Estimates for ideal, clean interfaces

compound  functional  remark  work of separation [J/m2]
Re(0001) [P63/mmc]/Li3N(11-20) [P6/mmm] stack  ML-predicted r2SCAN+rVV10  this method failed a lab check: work of separation  2.79
Sn(100) [I41/amd]/InF3(0001) [R-3c] stack  ML-predicted r2SCAN+rVV10  this method failed a lab check: work of separation  0.53
Rh(110) [Fm-3m]/Bi2Te3(0001) [R-3m] stack  ML-predicted r2SCAN+rVV10  this method failed a lab check: work of separation  2.3
BaAg5(0001) [P6/mmm]/Sr3SiO(010) [Pnma] stack  ML-predicted r2SCAN+rVV10  this method failed a lab check: work of separation  1.03
ScRh3(100) [Pm-3m]/SrP(10-10) [P-62m] stack  ML-predicted r2SCAN+rVV10  this method failed a lab check: work of separation  3.06
Nb3Au(110) [Pm-3n]/ZrGe2(010) [Cmcm] stack  ML-predicted r2SCAN+rVV10  -  3.87
Hf2Si(001) [I4/mcm]/YSi2(001) [I41/amd] stack  ML-predicted r2SCAN+rVV10  -  3.98
CaS(100) [Fm-3m]/ZnSiAs2(100) [I-42d] stack  ML-predicted r2SCAN+rVV10  -  0.32
CoAl(110) [Pm-3m]/BaMg2Sb2(0001) [P-3m1] stack  ML-predicted r2SCAN+rVV10  this method failed a lab check: work of separation  1.73
KBr(110) [Fm-3m]/RuSi(110) [P213] stack  ML-predicted r2SCAN+rVV10  -  0.63
SnS2(0001) [P-3m1]/GaN(100) [F-43m] stack  ML-predicted r2SCAN+rVV10  -  1.95
ZrH2(101) [I4/mmm]/HfH2(101) [I4/mmm] stack  ML-predicted r2SCAN+rVV10  -  2.99
Ta2Te3(20-1) [C2/m]/Mo2C(010) [Pbcn] stack  ML-predicted r2SCAN+rVV10  -  1.67
ScSb(100) [Fm-3m]/BaCu2O2(112) [I41/amd] stack  ML-predicted r2SCAN+rVV10  this method failed a lab check: work of separation  1.5
ZrPtGe(001) [Pnma]/TaB(010) [Cmcm] stack  ML-predicted r2SCAN+rVV10  -  4.48
Ta2Si(101) [I4/mcm]/MgPd(111) [Pm-3m] stack  ML-predicted r2SCAN+rVV10  -  3.48